Estimates, from a fitted model

Columns: ML-estimated coefficient of thermal expansion [ppm/°C]; ML-estimated volume per atom [Å³]; ML-estimated formation enthalpy per atom [eV/atom]
Cr3O4 is 7.2 9.74 -2.34
Zr2Sb is 10.4 22.2 -0.81
As13Ge4 is 15.1 21.7 -0.03
V2Si2O is 9.8 12.34 -1.12
Ni2Pt is 12.0 12.45 -0.09
BiMnTeO6 is 5.7 12.86 -1.49
CaBe13 is 10.2 9.91 -0.07
Co0.44Zn0.56O (space group Fm-3m) is 13.0 10.03 -1.56
Pr0.08La1.92NiO4.15 is 12.8 13.47 -3.03
FeOBr is 16.2 18.41 -1.25
MnK0.02Ag0.98O4 is 25.2 14.05 -0.85
Rb2WO2F4 is 30.2 17.24 -2.76
Rb0.68K1.32PdC2 is 22.5 24.7 -0.05
Bi3MoF15 is 20.5 14.69 -2.41
Cd2Ge is 18.5 22.7 0.01
GaSi2As2 is 7.0 21.9 -0.26
SmGdTl3Sb2Au is 16.1 26.8 -0.62
Cd3(AsS4)2 is 11.8 23.6 -0.42
Tm2Zn2O5 is 8.3 12.71 -2.99
Co4As is 13.0 11.89 -0.07
Li2CaPdF8 is 21.3 11.83 -2.75
NaSr2I3Br2 is 33.2 37.0 -2.02
TiFe0.97Ru0.03H1.94 is 12.3 7.87 -0.35
Pt0.8Ir0.2 is 8.4 14.86 0.07
Rb2PbI4 is 36.3 46.5 -1.19
MnY2O4 is 7.6 13.93 -3.40
BaFe2Rh2O7 (space group P42/mnm) is 8.0 12.52 -1.69
H4Bi2S5 is 18.6 18.65 -0.22
ErH3 is 13.2 9.24 -0.62
V0.4Y0.6 (space group R-3m) is 10.1 24.5 0.02
Zr0.3ZnMn2.7N0.96 is 12.8 12.38 -0.43
TbB66 is 5.3 7.70 -0.13